Estimates, from a fitted model

Columns: ML-estimated energy of formation [eV/atom]; ML-estimated θ_D [K]; ML-estimated Young's modulus [GPa]
Ga2Ge2O7 = -2.07 490 152
Na3NiAg2B3F16 = -2.67 280 36.0
NaVC3 = -0.05 530 158
CaSb3 (Pm-3m) = -0.53 190 52
silver dichloride = -0.47 160 19.9
CaZn = -0.24 260 43.2
Er3FeGaS7 = -1.74 280 85
GaGe3 = -0.01 300 91
ZnIrF6 (R-3, No. 148) = -1.97 240 42.1
Ti3Se (Cmcm) = -0.71 360 153
sodium bismuth fluoride = -2.61 280 64
AlCsTe2 = -1.01 110 15.7
AgF0.8Cl0.2 = -0.99 170 28.7
Sb5S6 = -0.29 200 36.6
Pr2SiO5 = -3.64 410 139
EuTm3Co2As5 = -1.08 260 117